Estimated by a model fitted to DFT

Ba<sub>3</sub>As<sub>2</sub>O<sub>8</sub> (0001) (R-3m)/IrF<sub>3</sub> (0001) (R-3c) | estimated r2SCAN+rVV10 | W<sub>sep</sub>: 1.34 J/m²
I-4 Zr3Te(100) on P4/mmm TiAl(110) | estimated r2SCAN+rVV10 | W<sub>sep</sub>: 2.74 J/m²
TlI (010) (Cmcm)/TiS<sub>3</sub> (001) (P2<sub>1</sub>/m) | estimated r2SCAN+rVV10 | W<sub>sep</sub>: 0.31 J/m²
Pm-3m Ti3AlC(111) on Pm-3m Ti3InN(110) | estimated r2SCAN+rVV10 | W<sub>sep</sub>: 4.41 J/m²
TaN (100) (Fm-3m)/Pd<sub>13</sub>Te<sub>3</sub> (100) (Fd-3m) | estimated r2SCAN+rVV10 | W<sub>sep</sub>: 2.57 J/m²
R-3m RbLuO2(0001) on P-4m2 AlInAs2(100) [zincblende (110)] | estimated r2SCAN+rVV10 | W<sub>sep</sub>: 0.36 J/m²
LaNi<sub>2</sub> (110) (Fd-3m)/Y<sub>2</sub>Ti<sub>2</sub>O<sub>7</sub> (110) (Fd-3m) | estimated r2SCAN+rVV10 (remark: this method failed a lab check: work of separation) | W<sub>sep</sub>: 1.51 J/m²
I4/mmm MoSi2(001) on I4/mmm La2BiO2(103) | estimated r2SCAN+rVV10 | W<sub>sep</sub>: 1.51 J/m²